Surrogate-model predictions

{"compound": "3C-SiC", "system": "W_i diffusion, 3+ charge state", "method": "ML-r²SCAN", "migration barrier [eV]": 2.29}